Estimates from a network trained on simulations for materials that may not exist (not simulated directly):

| formula | functional | grain boundary segregation free energy [eV] |
|---|---|---|
| Cl impurity in Pd at T = 600 K | ML-DFT (r2SCAN) | -0.86 |
| Tc in Ni at 900 K | ML-DFT (r2SCAN) | -0.22 |
| Mn impurity in Ni at T = 400 K | ML-DFT (r2SCAN) | -0.23 |
| Ti impurity in Ni at T = 600 K | ML-DFT (r2SCAN) | -0.40 |
| Al in W at 750 K | ML-DFT (r2SCAN) | -0.54 |
| Ga impurity in Cu at T = 900 K | ML-DFT (r2SCAN) | -0.22 |
| S impurity in Ta at T = 450 K | ML-DFT (r2SCAN) | -2.32 |
| Te in Ti at 550 K | ML-DFT (r2SCAN) | -0.45 |
| Se impurity in Al at T = 650 K | ML-DFT (r2SCAN) | -0.89 |
| Rh impurity in Co at T = 400 K | ML-DFT (r2SCAN) | -0.25 |
| Se impurity in Ti at T = 400 K | ML-DFT (r2SCAN) | -0.61 |
| Y impurity in Ir at T = 550 K | ML-DFT (r2SCAN) | -1.48 |